Output of a DFT surrogate (not first-principles results):

GeO$_4$Ti (No. 88) by ML-r2SCAN -> clamped-ion permittivity ε$_∞$ computed with the r2SCAN functional 5.45
S$_3$SbSc (No. 148) by ML-r²SCAN and r²SCAN+rVV10 -> high-frequency relative permittivity 9.5
NaGeNbO5 (P21/c) by ML-HSE06 -> high-frequency relative permittivity 3.51
Mg2AlAsN4 (Pmn21) by ML-r2SCAN -> clamped-ion permittivity ε$_∞$ computed with the r2SCAN functional 4.37